Estimated by a model fitted to DFT

anatase TiO2, +1 state of P interstitial by ML-predicted HSE06 -> rate-limiting migration barrier 1.4 eV
SiC (space group F-43m), Y_C + V_C complex in the -2 charge state, 3C by ML-HSE06 -> migration barrier 4.89 eV
ZnTe (space group F-43m), C migration by the vacancy mechanism, zinc-blende, on Zn's site, paired with a vacancy of Zn, charge 0 by surrogate r2SCAN -> migration barrier 2.12 eV
Al2O3 (space group R-3c), interstitial Ag atom in charge state 0, corundum by estimated r2SCAN -> migration enthalpy 1.45 eV
HfO2 (space group P21/c), Fe migration by the interstitial mechanism, monoclinic, charge +3 by ML-predicted HSE06 -> diffusion barrier 3.37 eV
orthorhombic Si2N2O, +2 state of diffusing C interstitials by ML-predicted HSE06 -> migration barrier 1.47 eV
ZnS (space group F-43m), +1 state of Mo_i, zinc-blende by ML-predicted r2SCAN -> diffusion barrier 0.8 eV
BN, vacancy-mediated Li_B (V_B partner) with charge -5, zinc-blende by ML-estimated r2SCAN -> migration enthalpy 3.02 eV
Sc2O3 (space group Ia-3), interstitial S [0], bixbyite by surrogate HSE06 -> hopping barrier for long-range diffusion 1.46 eV
GeO2, Bi_i^+1, α-quartz by ML-predicted r2SCAN -> rate-limiting migration barrier 0.82 eV
rhombohedral YOF, interstitially diffusing Sb in the +5 charge state by ML-r2SCAN -> kinetic barrier to long-range diffusion 3.04 eV
ZnSe (space group F-43m), Sb in interstitial configuration with charge +1, zinc-blende by ML-r2SCAN -> energy barrier for diffusion (excluding formation) 0.72 eV
LiTaO3 (space group R3c), vanadium migration by the interstitial mechanism, rhombohedral, charge +2 by surrogate DFT (r2SCAN) -> migration barrier 2.09 eV
AlAs, substitutional Sr on the Al sublattice diffusing with a Al vacancy with charge -4, zinc-blende by estimated r2SCAN -> migration enthalpy 2.36 eV
InP (space group F-43m), vacancy-assisted S on P sites (with V_P), q = -2, zinc-blende by ML-HSE06 -> diffusion barrier 2.3 eV
ZrO2, mobile interstitial Au, q = +1, monoclinic by surrogate r2SCAN -> activation energy for migration 2.29 eV